Values estimated by a neural network for possibly hypothetical materials (not calculations)

tetragonal Fe₂Rh₃Sn in I4/mcm was studied in ML-r²SCAN, where its reflectance (650 nm) equals 56.5 %.

Pd3Zn in P63/mmc was studied in ML-r²SCAN, where its reflectance (650 nm) equals 63.1 %.